Neural-network predictions for known or invented materials (not calculations).

## Fe (110) on Na$_{2}$O (111)
ML-r2SCAN+rVV10 with HSE06 band edges results
electron barrier: 2.42 eV

## orthorhombic K$_{3}$NbSe$_{4}$ in Pnma, orthorhombic, nitrogen-for-selenium substitution
ML-HSE06 results
remark: further charges may be stable
transition level above valence band (0/-1): 0.86 eV